Estimates for ideal, clean interfaces

## I4/mcm Hf2Ge(112) on R-3m Ba3P2O8(0001)
ML-predicted r²SCAN+rVV10 results
remark: this method failed a lab check: work of separation
work of separation per unit area: 1.07 J m⁻²

## cubic ruthenium disulfide (100) on a tetragonal neodymium oxychloride (001) substrate
ML-predicted r²SCAN+rVV10 results
work of separation per unit area: 0.94 J m⁻²

## Cmcm NiB(010) on Pnnm PtGe2(110)
ML-predicted r²SCAN+rVV10 results
work of separation per unit area: 1.76 J m⁻²

## hexagonal ytterbium disilicide (112̄0) on a cubic copper(111) substrate
ML-predicted r²SCAN+rVV10 results
work of separation per unit area: 2.3 J m⁻²

## cubic copper(111) on a hexagonal molybdenum diselenide (0001) substrate
ML-predicted r²SCAN+rVV10 results
remark: this method failed a lab check: work of separation
work of separation per unit area: 0.97 J m⁻²

## tungsten(111) [Im3̄m] on a rhombohedral molybdenum diboride (101̄4) substrate
ML-predicted r²SCAN+rVV10 results
work of separation per unit area: 4.34 J m⁻²

## rhombohedral NaErS₂(0001) on a hexagonal silicon nitride (0001) substrate
ML-predicted r²SCAN+rVV10 results
work of separation per unit area: 1.27 J m⁻²

## hexagonal Ti₂AlC(0001) on a rhombohedral indium monoselenide (0001) substrate
ML-predicted r²SCAN+rVV10 results
remark: this method failed a lab check: work of separation
work of separation per unit area: 2.4 J m⁻²

## monoclinic Nb₂Se(001) on a rhombohedral cadmium chloride (0001) substrate
ML-predicted r²SCAN+rVV10 results
remark: this method failed a lab check: work of separation
work of separation per unit area: 0.35 J m⁻²

## Pm-3m TbZn(100) on R-3m Ba2NF(01-12)
ML-predicted r²SCAN+rVV10 results
remark: this method failed a lab check: work of separation
work of separation per unit area: 1.16 J m⁻²

## Im-3m Li(110) on Pnma Sr2Ge(100)
ML-predicted r²SCAN+rVV10 results
remark: this method failed a lab check: work of separation
work of separation per unit area: 0.83 J m⁻²

## tetragonal Cu₂CdSnTe₄(101) on a rhombohedral Bi₂Te₂Se(0001) substrate
ML-predicted r²SCAN+rVV10 results
work of separation per unit area: 0.25 J m⁻²